Estimated by a model fitted to DFT

compound & functional & remark & result \\
\hline
cubic ScSb(100)/tetragonal NbP(001) & ML-estimated r2SCAN+rVV10 & - & work of separation (WoS) 2.6 J/m2 \\
cubic LaMg(100)/fcc Pb(111) & ML-estimated r2SCAN+rVV10 & - & work of separation (WoS) 1.8 J/m2 \\
Immm Nb3B4(001) on C2/m Ni3Sn4(20-1) & ML-estimated r2SCAN+rVV10 & - & work of separation (WoS) 3.7 J/m2 \\
C40-structured NbSi$_{2}$(11$\bar{2}$1) covered by V(110) & ML-estimated r2SCAN+rVV10 & this method has passed no lab check, and failed one on pairs that react & interfacial cleavage energy 4.7 J/m2 \\
hexagonal Re(10$\bar{1}$0)/hexagonal PrBr$_{3}$(11$\bar{2}$0) & ML-estimated r2SCAN+rVV10 & this method failed a lab check: work of separation & work of separation (WoS) 0.7 J/m2 \\
P42/mnm ZnSb2O6(100) on Pm-3m Ca3SnO(110) & ML-estimated r2SCAN+rVV10 & - & work of separation (WoS) 2.3 J/m2 \\
monoclinic Pd$_{5}$B$_{2}$(201)/orthorhombic TaNi$_{3}$(100) & ML-estimated r2SCAN+rVV10 & - & work of separation (WoS) 3.9 J/m2 \\
zircon-structured HfSiO$_{4}$(100) covered by Ir(001) & ML-estimated r2SCAN+rVV10 & this method failed a lab check: a work of adhesion's change between two substrates & interfacial cleavage energy 1.1 J/m2 \\
hexagonal AgCoO$_{2}$(10$\bar{1}$0)/tetragonal ZnSnP$_{2}$(101) & ML-estimated r2SCAN+rVV10 & - & work of separation (WoS) 1 J/m2 \\
cubic ScB$_{12}$(111)/cubic SrMnO$_{3}$(111) & ML-estimated r2SCAN+rVV10 & this method failed a lab check: work of separation & work of separation (WoS) 3.3 J/m2 \\
Fm-3m NbC(100) on Pm-3n Cr3Si(100) & ML-estimated r2SCAN+rVV10 & - & work of separation (WoS) 3.8 J/m2 \\
tetragonal Ba$_{2}$CaWO$_{6}$(110)/tetragonal ScPO$_{4}$(110) & ML-estimated r2SCAN+rVV10 & - & work of separation (WoS) 1 J/m2 \\
anti-ThCr2Si2-type La$_{2}$BiO$_{2}$(103)/CsCl-type NdHg(111) & ML-estimated r2SCAN+rVV10 & - & work of separation (WoS) 1.5 J/m2 \\
monoclinic MoO$_{2}$(010)/monoclinic TaTe$_{2}$(20$\bar{1}$) & ML-estimated r2SCAN+rVV10 & - & work of separation (WoS) 0.4 J/m2 \\
rhombohedral LiPb(11$\bar{2}$0)/cubic Laves phase ScNi$_{2}$(111) & ML-estimated r2SCAN+rVV10 & - & work of separation (WoS) 2.2 J/m2 \\
Re(0001) on HfSi(210) (FeB structure) & ML-estimated r2SCAN+rVV10 & this method has passed no lab check, and failed one on pairs that react & interfacial cleavage energy 4.3 J/m2 \\
I-42d MgGeAs2(001) on Pnnm In4Se3(010) & ML-estimated r2SCAN+rVV10 & - & work of separation (WoS) 0.5 J/m2 \\
tetragonal CuAu(101)/hexagonal CdSe(0001)A & ML-estimated r2SCAN+rVV10 & this method failed a lab check: work of separation & work of separation (WoS) 0.9 J/m2 \\
tetragonal Sn(110)/tetragonal W$_{5}$Si$_{3}$(101) & ML-estimated r2SCAN+rVV10 & - & work of separation (WoS) 2.3 J/m2 \\
AlB2-type ThNi$_{2}$(0001)/orthorhombic VB(001) & ML-estimated r2SCAN+rVV10 & - & work of separation (WoS) 5.6 J/m2 \\
hexagonal TaSi$_{2}$(10$\bar{1}$1)/orthorhombic GeSe(100) & ML-estimated r2SCAN+rVV10 & this method failed a lab check: work of separation & work of separation (WoS) 1.1 J/m2 \\
cubic ZrRh$_{3}$(111)/hexagonal Na$_{3}$P(10$\bar{1}$0) & ML-estimated r2SCAN+rVV10 & this method failed a lab check: work of separation & work of separation (WoS) 1.4 J/m2 \\
antifluorite Ir$_{2}$P(100)/cubic BaO(100) & ML-estimated r2SCAN+rVV10 & this method failed a lab check: work of separation & work of separation (WoS) 1.8 J/m2 \\
orthorhombic ZrSi(010)/cubic V$_{3}$Si(100) & ML-estimated r2SCAN+rVV10 & - & work of separation (WoS) 3.4 J/m2 \\